Bi₃ScBa₃ (#12), (201̄) facet / ML-RPBE / RPBE adsorption energy of H 0.43 eV
C₁₃H₉BrF₃P (#11) / ML-DFT-HSE06 / estimated E_gap 4.43 eV
Ti₈Cu₂GeAu₈C₆ (#166) / ML-DFT-r2SCAN (remark: without LO-TO splitting) / highest phonon wavenumber at q = 0 (without LO–TO splitting) 637 1/cm
Ga₃Mn₅ (#193) / ML-r2SCAN, quasi-harmonic to first order / r2SCAN-calculated average linear thermal expansivity at T = 300 K 15.9 10⁻⁶/K
a-Hf₀.₇₅Ta₀.₁₈Ge₀.₀₇O₂.₀₉ / ML-r2SCAN+rVV10 (remark: a learned potential made the glass) / elastic modulus 135 GPa
cubic BaZrO₃(100) covered by cubic NbRh₃(110) / ML-r2SCAN+rVV10 (remark: this method failed a lab check) / work of separation (WoS) 2.34 J/m^2
cubic GaSb(111)A covered by hexagonal InGaO₃(0001), fit 2 / ML-r2SCAN+rVV10 (remark: this method failed a lab check) / work of separation (WoS) 1.15 J/m^2
Sr₀.₅Pb₀.₅HfO₃/Sr₀.₅Pb₀.₅TiO₃ heterojunction, (001) orientation, at the in-plane lattice constant of Ba₀.₅Ca₀.₅HfO₃ / an ML model of a dielectric-dependent hybrid+SOC (remark: this method failed a lab check) / E_c(second layer) - E_c(first layer) -1.46 eV
Pt₅Fe₂₆MgLi (#225) / ML-DFT-r2SCAN / estimated E_gap 0.00 eV
a-PTiOxNy (P:Ti = 93:7, O:N = 95:5) / ML-r2SCAN+rVV10 (remark: a learned potential made the glass) / per-atom formation energy -2.27 eV per atom
PtMo₈BiCo₇In₇ (#157) / ML-r2SCAN, quasi-harmonic to first order / r2SCAN-calculated average linear thermal expansivity at T = 300 K 8.9 10⁻⁶/K
In₄Pd₂RhTi (#166) / ML-DFT-r2SCAN / K_0 126 GPa
MnSi₂Pb₁₅Se₃S₄₈ (#1) / ML-DFT-HSE06 / estimated E_gap 0.96 eV
elemental bismuth (#166), dilute Tc impurity / ML-r2SCAN+rVV10 / ΔH_sol (elemental solute reference) 2.60 eV
Ca₃Be–amorphous Al₂O₃ interface / ML-DFT-r2SCAN (remark: a learned potential made the glass) / unrelaxed W_ad 2.85 J/m^2
Cu₂Ca₅Ba₅O₁₂ (#8), (100) facet, from the bulk band edges / ML-DFT-HSE06 / E_vac − E_VBM 3.79 eV
gallium monosulfide (#194), As interstitial, in the growth that favours it most / ML-r2SCAN+rVV10 with HSE06 band edges (remark: further charges may be stable) / defect formation energy at mid-gap 2.62 eV
Ga₃PdZr₂ (#166) / ML-DFT-r2SCAN / plasma frequency 3.59 eV
Ca4Y3ScTe8 (Fddd) / ML-r2SCAN+rVV10 / E_f -1.69 eV per atom
Ga₂Lu₂Si (#164), Ga/Si site exchange, charge: 0 / ML-DFT-r2SCAN / ΔE for site exchange of a nearby atom pair 0.26 eV
Ta₂LaNaO₇ (#69), neutral vacancy on the Ta sublattice, Ta-rich / ML-DFT-r2SCAN / ΔE_f 15.32 eV
Nd2Sn2O7 (Fd-3m) / ML-DFT-r2SCAN / direction-averaged phonon thermal conductivity of the isotopically pure crystal at 300 K from the Boltzmann transport equation with r2SCAN 5.8 W/mK
Ba₀.₅Sr₀.₅TiO₃/Ba₀.₅Sr₀.₅GeO₃ heterojunction, (001) orientation, at the in-plane lattice constant of Ba₀.₅Sr₀.₅Sn₀.₂₅Ge₀.₇₅O₃ / an ML model of a dielectric-dependent hybrid+SOC (remark: this method failed a lab check) / E_v(first layer) - E_v(second layer) 0.05 eV
crystalline Zr₃HfN₄–amorphous Al₂O₃ interface, with 2 O/nm² at the interface / ML-DFT-r2SCAN (remark: a learned potential made the glass; this method failed a lab check) / effective work function 3.76 eV
a-Si₀.₄₅La₀.₂₅Al₀.₁₇Y₀.₁₃O₁.₇₂₅ / ML-DFT-r2SCAN (remark: a learned potential made the glass) / ΔE_form -3.30 eV per atom
two-layer CrSe₂ / ML-r2SCAN+rVV10 (remark: this method failed a lab check) / reversible work of separation per unit interface area 0.441 J/m^2
Nb(110) on C-terminated tungsten carbide-type MoC(0001) / ML-r2SCAN+rVV10 (remark: this method failed a lab check) / interfacial cleavage energy 6.59 J/m^2
Cd₄SiS₆ (#9) / ML-DFT-r2SCAN / static dielectric constant 10.2
Fe₄Cs₇Te₈ (#5) / ML-r2SCAN and r2SCAN+rVV10 / static dielectric constant 9.1
AlV₆Ta (#38) / ML-DFT-r2SCAN / K_0 149 GPa
Ti₃Pt/ZnSe(110) metal-semiconductor junction / ML-DFT-r2SCAN / interfacial energy γ 0.18 J/m^2
amorphous Bi60Ni35Hf5 oxide / ML-r2SCAN+rVV10 (remark: a learned potential made the glass) / material density 8.12 g/cc